Q: What does ML-r2SCAN+rVV10 with HSE06 band edges give for a Zr-on-Cu antisite defect in copper manganese zirconium sulfide (Cu2MnZrS4) (I-42m, tetragonal) (at the chemical potential limit most favorable to the defect) (remark: further charges may be stable)?
A: The formation energy for E_F in the middle of the band gap is 3.2 eV.

Q: What does an ML model of a calculation of effective masses (r2SCAN on HSE06's structure, without spin-orbit coupling) give for sodium magnesium platinum oxide (Na2MgPtO4) (P2/c, monoclinic)?
A: The avg. m_h* is 2.6 m₀.

Task: estimate the ML-DFT-r2SCAN result for the (510) surface of Li2Ti4N5 (C2/m).
Answer: vacuum work function 2.7 eV

Q: What does ML-HSE06 + SOC give for the Al0.125Ga0.875As–In0.0625Al0.5Ga0.4375As0.8125P0.1875 heterointerface, strained to Ge0.96875Sn0.03125 (110) (remark: this method failed a lab check)?
A: The valence band step from In0.0625Al0.5Ga0.4375As0.8125P0.1875 to Al0.125Ga0.875As is 0.3 eV.